Estimated by a model fitted to DFT

Fm-3m CoSi2(110) on P63/mmc GaSe(0001); ML-r2SCAN+rVV10 (remark: this method failed a lab check: work of separation); work of separation: 0.38 J/m²
Tl(0001) bonded to ReO3(110); ML-r2SCAN+rVV10 (remark: this method has passed no lab check, and failed one on pairs that react); work of separation: 0.72 J/m²
P63/mmc Lu(0001) on Pm-3m Cu3Au(111); ML-r2SCAN+rVV10; work of separation: 3.48 J/m²
Pnnm CrB4(100)/P4/mmm FePt(100) interface; ML-r2SCAN+rVV10; work of separation: 5.25 J/m²
P4mm BaTiO3(100) on P-3m1 Nd2O2Se(01-11); ML-r2SCAN+rVV10; work of separation: 1.55 J/m²
I4/mmm WSi2(001) on P4/nmm BiOI(001); ML-r2SCAN+rVV10 (remark: this method failed a lab check: work of separation); work of separation: 0.32 J/m²
P63/mmc Nd(0001) on Fm-3m NaF(100); ML-r2SCAN+rVV10 (remark: this method failed a lab check: work of separation); work of separation: 0.48 J/m²
Pnma Pd3B(001)/Im-3m Cs(110) interface; ML-r2SCAN+rVV10; work of separation: 1.24 J/m²
Pm-3m TbZn(111) on Fm-3m Li2O(111); ML-r2SCAN+rVV10 (remark: this method failed a lab check: work of separation); work of separation: 0.85 J/m²
Pbcn FeAl3Si2(001)/P42/ncm AuBr(001) interface; ML-r2SCAN+rVV10 (remark: this method failed a lab check: work of separation); work of separation: 1.6 J/m²
R-3m B6As(0001)/P63/mmc MoS2(0001) interface; ML-r2SCAN+rVV10; work of separation: 1.41 J/m²
P-3m1 ZrTe2(0001) on P41212 Ti5Si4(100); ML-r2SCAN+rVV10; work of separation: 1.46 J/m²
Sc(0001) on Ni2Si(100) (Co2Si structure); ML-r2SCAN+rVV10 (remark: this method has passed no lab check, and failed one on pairs that react); work of separation: 3.96 J/m²
Cc Ga2Se3(010)/Cmcm AgCuS(110) interface; ML-r2SCAN+rVV10; work of separation: 0.55 J/m²
P4/nmm LaCuOS(001)/Fm-3m BaS(100) interface; ML-r2SCAN+rVV10; work of separation: 0.97 J/m²
Pm-3n Nb3Sn(100)/P4/nmm AgLaOS(102) interface; ML-r2SCAN+rVV10 (remark: this method failed a lab check: work of separation); work of separation: 2.08 J/m²